# Neural-network predictions for known or invented materials (not first-principles results)

With ML-DFT (r2SCAN), we obtain for the (11-23) surface of Mg8Fe8NiRh (R-3) an E_surf of 1.4 J/m².
With ML-DFT-PBEsol, we obtain for the (001) surface plane of HfY2CaSe6 (Cmcm) an E_surf of 0.5 J/m².
With ML-DFT (r2SCAN), we obtain for the (113) surface plane of AuPt7Mg2 (P4/mmm) an E_surf of 1.6 J/m².
Calculations on the (001) surface plane of TiCu3O4 (P-1) with ML-r²SCAN+U yield an E_surf of 0.6 J/m².
With ML-DFT (r2SCAN), we obtain for the (31-1) surface plane of WCr2Sr3O9 (Cm) an E_surf of 1.4 J/m².
With ML-r²SCAN+rVV10, we obtain for the (010) surface of K2Ag2GeS4 (Fddd) an E_surf of 0.4 J/m².
Calculations on the (20-21) surface plane of Zr2Te (P6_3/mmc) with ML-r²SCAN+rVV10 yield an E_surf of 1.5 J/m².
With ML-DFT (r2SCAN), we obtain for the (101) surface plane of RuThS (Pnma) an E_surf of 1.0 J/m².
With ML-DFT (r2SCAN), we obtain for the (111) surface plane of Nb2Yb2O7 (Fd-3m) an E_surf of 1.1 J/m².
Calculations on the (20-3) surface plane of Hg3Al2Mg6CaLi6 (C2/m) with ML-DFT (r2SCAN) yield an E_surf of 0.7 J/m².
With ML-DFT (r2SCAN), we obtain for the (10-1) surface of ZrF4 (C2/c) an E_surf of 0.5 J/m².
With ML-DFT (r2SCAN), we obtain for the (100) surface of CaMn4Te3 (I4/mcm) an E_surf of 0.4 J/m².
Calculations on the (10-14) surface plane of SrRbCl3 (R-3) with ML-DFT (r2SCAN) yield an E_surf of 0.2 J/m².
With ML-r²SCAN+rVV10, we obtain for the (10-10) surface of In2Bi4S9 (P-62c) an E_surf of 0.5 J/m².
With ML-DFT (r2SCAN), we obtain for the (20-1) surface plane of MgSn2F8 (C2/m) an E_surf of 0.3 J/m².
Calculations on the (2-1-19) surface of Y9AlGe3S21 (R3) with ML-DFT (r2SCAN) yield an E_surf of 0.7 J/m².
With ML-r²SCAN+rVV10, we obtain for the (0001) surface of Y3HfN4 (R-3m) an E_surf of 2.6 J/m².
With ML-DFT (r2SCAN), we obtain for the (210) surface of La6RhAu2C (P21/c) an E_surf of 0.8 J/m².
With ML-DFT (r2SCAN), we obtain for the (100) surface plane of Al4In8Sr (I4/mmm) an E_surf of 0.5 J/m².
With ML-DFT (r2SCAN), we obtain for the (24-61) surface plane of Zn3AuPdRhZr3 (P-6) an E_surf of 1.7 J/m².
Calculations on the (102) surface plane of GaPt2Ca5 (I4/mcm) with ML-DFT (r2SCAN) yield an E_surf of 0.7 J/m².
Calculations on the (11-1) surface plane of SnTiTaMg2O8 (C2/c) with ML-DFT (r2SCAN) yield an E_surf of 0.9 J/m².
With ML-DFT (r2SCAN), we obtain for the (1-11) surface plane of ZrSn3O8 (P1) an E_surf of 1.5 J/m².
Calculations on the (131) surface plane of Ta4Hf3Ba8O24 (Cmmm) with ML-DFT (r2SCAN) yield an E_surf of 1.3 J/m².
Calculations on the (112) surface plane of Zn12Zr3Mg (P4/mmm) with ML-DFT (r2SCAN) yield an E_surf of 1.5 J/m².
With ML-r²SCAN+U+rVV10, we obtain for the (100) surface plane of Ga4Cu2O7 (C2/m) an E_surf of 0.9 J/m².
With ML-DFT-PBEsol, we obtain for the (100) surface plane of Pt6Cd (Ccce) an E_surf of 1.8 J/m².
Calculations on the (0001) surface of CsTaF6 (R-3) with ML-DFT (r2SCAN) yield an E_surf of 0.1 J/m².
Calculations on the (118) surface plane of Au28Nb5Zr15 (I4/mmm) with ML-RPBE yield an E_surf of 1.3 J/m².
Calculations on the (1-11) surface of Ti15VO24 (P1) with ML-DFT (r2SCAN) yield an E_surf of 1.3 J/m².
With ML-r²SCAN+rVV10, we obtain for the (0001) surface plane of lithium phosphide (P6_3cm) an E_surf of 0.6 J/m².
With ML-DFT (r2SCAN), we obtain for the (20-23) surface plane of Al2Fe3Ge (P6_3/mmc) an E_surf of 1.7 J/m².